Estimates, from a fitted model

Columns: ML-estimated refraction index; ML-estimated compression modulus [GPa]; ML-estimated melting point [K]; ML-estimated enthalpy of formation [eV/atom]
SnVF₇ = 1.48 18 888 -2.9
Mg₃Bi₂O₆ = 2.14 90 1506 -2.2
Rb₂Fe₂S₃O₁₂ = 1.62 42 1045 -1.8
Mg3SbAs = 3.44 46 1422 -0.63
CdCaK₂S₃O₁₂ = 1.56 37 1086 -2.0
CsScTiO4 = 1.88 65 1670 -3.3
Mg₂KBO₃F₂ = 1.46 52 1387 -3.1
RuN₄O₁₂ (P2₁/c) = 1.72 14 413 -0.33
H₂Se = 1.84 7.9 298 -0.06
VNAg₄O₃ = 2.72 66 1027 -0.76
AlRbBa₂Br₂F₆ = 1.59 43 1139 -3.6
Ti₃Sr₃B₂O₁₂ = 2.11 150 1783 -3.2
Pb₀.₃₇Cd₀.₆₃F₂ = 1.64 76 1118 -2.4
HSc(CO₂)₂ = 1.66 39 921 -1.9
O₂H₈CuF₆ (Fm3̄m) = 1.39 24 423 -1.5
CdK₃TeCl₉ = 1.75 17 735 -1.5
NH₄NiCl₃ = 1.74 23 595 -0.76
LiNa₆ClO₇ = 1.51 44 917 -1.5
CrCa₂H₄O₇ = 1.79 56 1008 -2.0
NiTeH₂O₅ = 1.86 90 1084 -1.2